# Estimates from a network trained on simulations for materials that may not exist (not simulated directly)

Nb5Ga4P4(121) (I4/m); ML-r²SCAN; surface energy σ 1.38 J/m^2